Estimated by a model fitted to DFT

Formula	Space group	System	Theory	Result
monoclinic HfO2	P2_1/c	Si_O-In_Hf associate	ML-predicted HSE06	complex binding energy for Fermi level in the middle of the gap (> 0 is attractive) 1.47 eV
α-Al2O3	R-3c	Nb on Al's site next to W on Al's site	ML-predicted HSE06	complex binding energy for (Nb_Al–W_Al)[2-] formed from Nb_Al[-] + W_Al[-] (> 0 is attractive) 1.37 eV